ML estimates for known or invented materials (not simulated directly)

monoclinic Cu2 O3 Pd1 (space group C2/c, no. 15) by ML-r2SCAN+U+rVV10 -> formation energy -0.7 eV per atom
triclinic C8H10N2OS (space group P-1, no. 2) by ML-r2SCAN+rVV10 -> B0 13 GPa